Properties predicted by machine learning for materials that may not exist

According to ML-DFT (r2SCAN), rhombohedral Ag₃Ga₃SnS₈ in R-3m, No. 166 has a phonon free energy at 50 K of 32 meV per atom.